# Approximate values from a learned model for real and hypothetical materials (not simulated directly)

crystal & symmetry & case & method & remark & result \\
\hline
CoAs3 & Im-3 & Mo_As center, in the growth that favours it most & ML-r²SCAN with HSE06 band edges & further charges may be stable & midgap formation energy 2.87 eV \\
a-La14.2Ta11.2Si8.5O66.2 & - & - & ML-hybrid DFT (HSE06) & a learned potential made the glass & estimated E_gap (incl. tail states) 5.23 eV \\
Sc4Ga10Bi3Au3 & P4/mmm & - & ML-DFT (r2SCAN) & - & E_f -0.37 eV atom⁻¹ \\
Ca2Si4Ni2P2O17 & P2 & - & ML-hybrid DFT (HSE06) & - & clamped-ion dielectric permittivity ε(∞) 2.79 \\
a-Ge21.2Al18.8O39N21 & - & - & ML-DFT (r2SCAN) & a learned potential made the glass & estimated E_gap (incl. tail states) 2.84 eV \\
film of RhBi on β-Ga2O3(-201) & - & - & ML-DFT (r2SCAN) & - & interface energy 1.26 J/m^2 \\
InMoN2 & P63/mmc & - & ML-DFT (r2SCAN) & - & estimated bandgap energy 0.00 eV \\
BeZnO2 & Fm-3m & - & ML-hybrid DFT (HSE06) & - & clamped-ion dielectric permittivity ε(∞) 3.63 \\
cubic Cu3TaSe4(110)/cubic BP(111)B junction & - & - & ML-r²SCAN+rVV10 with HSE06 band edges & - & valence band lineup (Cu3TaSe4 measured from BP) -0.59 eV \\
Y2Be2O5 (10-1) & C2/c & from the bulk band edges & ML-DFT (r2SCAN) & - & IP 5.95 eV \\
KNaZnAs2O7 & P-1 & - & ML-DFT (r2SCAN) & without LO-TO splitting & highest Γ-point phonon frequency 916 cm^-1 \\
a-SiTeSe (atomic ratio Si:Te:Se = 14:69:17) & - & - & ML-r²SCAN+rVV10 & a learned potential made the glass & density 4.97 g/cm3 \\